| formula | space group | theory | remark | result |
|---|---|---|---|---|
| Hf₁₁GaFe₅Mo | R3m, #160 | ML-DFT-PBEsol | - | E_f -0.24 eV per atom |
| Nb(111) (Im3̄m)/Sb₂TeSe₂(0001) (R3m) interface | - | ML-r2SCAN+rVV10 with HSE06 band edges | this method failed a lab check | n-type barrier height -0.02 eV |
| Hf₂Sc₄V₆ZnO₂₂ | R3, #146 | ML-r2SCAN+U | - | E_f -3.06 eV per atom |
| amorphous Y44Zr40Hf16 oxide | - | ML-r2SCAN+rVV10 | a learned potential made the glass | formation energy per atom -3.77 eV per atom |
| WRe6Ru | P-6m2 | ML-DFT (r2SCAN) | - | compression modulus 366 GPa |
| Lu₄MgTa₃Ti₅Ni | P3̄, #147 | ML-DFT (r2SCAN) | - | shear modulus G 39.1 GPa |
| Zr₄TaRh₅ | P4/mmm, #123 | ML-DFT (r2SCAN) | - | unscreened plasma frequency 5.20 eV |
| ZrC/O-terminated diamond(100) stack | - | ML-r2SCAN with HSE06 band edges | this method failed a lab check | n-type barrier height 3.47 eV |